Estimates from a network trained on simulations for real and hypothetical materials (not first-principles results):

Crystal, Theory, Remark, Valence offset (film less substrate) [eV]
orthorhombic NdGaO3(110)/hexagonal CaIn2P2(0001) junction, ML-r2SCAN+rVV10 with HSE06 band edges, 4f levels left out, -3.50